formula & space group & functional & plasma energy [eV] \\
\hline
Zn4Ni5Cu2 & P-1 & ML-DFT (r2SCAN) & 4.91 \\